Surrogate-model predictions

crystal, symmetry, system, method, remark, result
rutile SnO2, P42/mnm, Be on Sn's site next to Si on Sn's site, ML-estimated HSE06, -, binding energy (positive if they attract) (between neutral defects) 0.86 eV
orthorhombic Si₂N₂O, -, "diffusion of interstitial Se, q = -2", surrogate r²SCAN, -, migration barrier 0.96 eV
alpha-quartz SiO₂, -, I replacing O adjacent to As replacing O (I_O–As_O), estimated HSE06, shallow levels aren't counted, transition level above valence band (+1/0) 3.19 eV
hexagonal BN, -, "diffusion of interstitial Pd, q = +2", estimated r²SCAN, -, migration barrier 0.42 eV
wurtzite GaN, P63mc, Na on Ga's site next to a vacancy of Ga, surrogate HSE06, -, binding energy (positive if they attract) (Na_Ga(-1) + v_Ga(0) → Na_Ga–v_Ga(-1)) 1.72 eV
MgO, Fm-3m, In on Mg's site next to Zr on Mg's site, estimated HSE06, shallow levels aren't counted, transition level below conduction band (+2/+1) 1.58 eV
alpha-SnO, P4/nmm, Cu interstitial defect adjacent to As replacing O (Cuᵢ–As_O), ML-estimated HSE06, -, binding energy (positive if they attract) (As_O(-1) + Cu_i(+1) → As_O–Cu_i(0)) 0.53 eV
α-Al₂O₃, -, Sn replacing Al adjacent to F replacing O (Sn_Al–F_O), ML-predicted HSE06, -, binding energy (positive if they attract) (F_O(+1) + Sn_Al(-1) → F_O–Sn_Al(0)) 1.39 eV